{"formula": "tetragonal CaZnSi2P4", "sg": "I-4", "xc": "ML-r2SCAN", "estimated energy gap [eV]": 1.17}
{"formula": "amorphous 80.2SiO2-9B2O3-6.6Na2O-4.2La2O3 (mol%)", "xc": "ML-r²SCAN+rVV10", "remark": "a learned potential made the glass", "density (d) [g/cc]": 2.56}
{"formula": "Rb2BaGeTe4", "sg": "P21212", "xc": "ML-r²SCAN+rVV10", "remark": "without LO-TO splitting", "ω_max(Γ) [cm-1]": 220}
{"formula": "rhombohedral Ba2SeS", "sg": "R-3m", "xc": "ML-GW (G0W0@r²SCAN)", "estimated energy gap [eV]": 3.69}
{"formula": "orthorhombic BaCdGeTe4", "sg": "Ama2", "xc": "ML-r2SCAN", "static εr": 11.5}
{"formula": "orthorhombic Ca7SnN6", "sg": "Ibam", "xc": "ML-r2SCAN", "G [GPa]": 44.7}
{"formula": "In0.9375Ga0.0625P0.5Sb0.5/In0.875Ga0.125As on AlSb(001)", "xc": "ML-HSE06 with spin–orbit coupling", "remark": "this method failed a lab check", "electron barrier from the first layer into the second layer [eV]": -0.51}
{"formula": "monoclinic SbMoO4F", "sg": "C2/m", "xc": "ML-r2SCAN", "remark": "without LO-TO splitting", "ω_max(Γ) [cm-1]": 969}
{"formula": "Be20W6ON24Te", "sg": "P3", "xc": "ML-r2SCAN", "G [GPa]": 114}
{"formula": "orthorhombic lead selenide(310) surface", "sg": "Pnnm", "case": "from the bulk band edges", "xc": "ML-r²SCAN+rVV10", "ionization energy [eV]": 4.91}
{"formula": "cubic MnCd3(210) surface", "sg": "Pm-3m", "xc": "ML-RPBE", "H adsorption energy (RPBE) [eV]": 0.19}
{"formula": "rhombohedral Ag2AlIO6", "sg": "R3", "xc": "ML-DD-RSH-CAM with spin-orbit coupling", "estimated energy gap [eV]": 3.34}
{"formula": "monoclinic iridium pernitride", "sg": "P2_1/c", "case": "potassium in an interstitial position", "xc": "an ML model of the study of a defect (r²SCAN, against HSE06's band edges)", "remark": "further charges may be stable", "defect formation energy at mid-gap under the most favorable growth conditions [eV]": 8.67}
{"formula": "junction between SiSn (78.125% Sn) and Si on a (001) Ge substrate", "xc": "ML-HSE06 with spin–orbit coupling", "remark": "this method failed a lab check", "electron barrier from the first layer into the second layer [eV]": -0.70}
{"formula": "monoclinic Tb2Rh3Si5(100) surface", "sg": "C2/c", "xc": "ML-RPBE", "E_ads of OH (RPBE) [eV]": -1.22}
{"formula": "trigonal Cs3Bi(AsO4)2", "sg": "P-3m1", "xc": "ML-r2SCAN", "K0 [GPa]": 47.2}
{"formula": "hexagonal InGaTeSe", "sg": "P6_3mc", "case": "at 300 K", "xc": "ML-r²SCAN+rVV10", "isotopically pure lattice thermal conductivity [W m-1 K-1]": 8.0}
{"formula": "trigonal Po5Te3Se2S3O2", "sg": "P3m1", "xc": "ML-rev-vdW-DF2", "formation enthalpy [eV/atom]": -0.29}
{"formula": "amorphous Sn51Te49", "xc": "ML-r²SCAN+rVV10", "remark": "a learned potential made the glass", "Young's modulus of elasticity [GPa]": 27.4}
{"formula": "rhombohedral SrZrN2(01-15) surface", "sg": "R-3m", "xc": "ML-r2SCAN", "surface energy σ [J/m²]": 1.01}
{"formula": "rhombohedral NaCa2O", "sg": "R3c", "xc": "ML-r2SCAN", "K0 [GPa]": 19.7}
{"formula": "tetragonal Ca3Sc2O6", "sg": "I4/mmm", "xc": "ML-r2SCAN", "remark": "without LO-TO splitting", "ω_max(Γ) [cm-1]": 706}
{"formula": "Rh (001) coating on YTaO4 (010)", "xc": "ML-r²SCAN+rVV10", "remark": "this method failed a lab check", "interfacial work of separation [J/m²]": 1.10}
{"formula": "BeMg3O4", "sg": "Cmmm", "xc": "ML-r2SCAN", "average electron effective mass [m0]": 0.41}